Surrogate-model predictions

Formula & System & Method & Result \\
\hline
wurtzite GaN & complex of a C_N substitution and iodine in place of one nitrogen atom & surrogate HSE06 & binding energy (positive if they attract) (C_N(0) + I_N(+2) → C_N–I_N(+2)) 0.45 eV \\
monoclinic HfO2 & Na on Hf's site next to S on O's site & ML-predicted HSE06 & binding energy of the -1 complex 2.66 eV \\
wurtzite AlN & Na_i defect and As substituting for Al on neighbouring sites & ML-predicted HSE06 & binding energy with the Fermi level at the valence band's top -1.1 eV \\
4H-SiC & Br_C-Ge_Si pair & ML-HSE06 & binding energy in the neutral charge state 0.09 eV \\
theta-Al2O3 & P on Al's site next to interstitial Ni & estimated HSE06 & binding energy in the neutral charge state 1.15 eV \\
diamond cubic Si & nearest-neighbor pair of interstitial Mn and In at a Si site & ML-predicted HSE06 & binding energy evaluated at mid-gap 0.98 eV \\